Al0.4375Ga0.5625P0.6875Sb0.3125/ZnS1−xTex (x = 0.75) grown on AlP0.4375Sb0.5625(001) by ML-HSE06 + SOC (remark: this method failed a lab check) -> hole barrier from the first layer into the second 0.26 eV
ZrTe2 contact to single-layer GaS by ML-r²SCAN+rVV10 -> unrelaxed work of separation 0.23 J/m²
Hf2 N3 Nd1 (#164), (0001) surface by ML-r²SCAN -> surface energy 1.94 J/m²
P63mc CdBr2 (0001) [4H polytype] on a Fd-3m Ge (100) substrate by ML-r²SCAN+rVV10 with HSE06 band edges -> valence offset (film less substrate) -3.49 eV
Be1 Hg3 S4 (#121), interstitial mercury diffusion, ion charge: 2, path: the easiest by ML-r²SCAN on a learned potential's paths -> migration barrier 0.40 eV
C8H7NO2 (#4), (010) surface, from the bulk band edges by ML-r²SCAN -> ionization potential 5.51 eV
SrAu2Br8 (P1), temperature: 300 by ML-r²SCAN+rVV10 -> mean lattice thermal conductivity with one isotope of each element at 300 K by the Boltzmann equation in r2SCAN 0.33 W/(m K)
Mg2BN2Cl (P-6m2), (10-10) surface by ML-r²SCAN+rVV10 -> surface energy 0.90 J/m²
amorphous Cu55Co45 oxide by ML-r²SCAN with HSE06's shift (remark: a learned potential made the glass; this method failed a lab check) -> estimated Tauc gap 3.41 eV
Ca1 Ga10 La5 (#8), (001) surface by ML-r²SCAN -> surface energy 0.72 J/m²
CdCr2S4 (Fd-3m) by ML-r²SCAN (remark: without LO-TO splitting) -> top optical phonon 381 cm⁻¹
Cl3 La4 N1 S3 (#186) by ML-r²SCAN -> electronic permittivity 5.18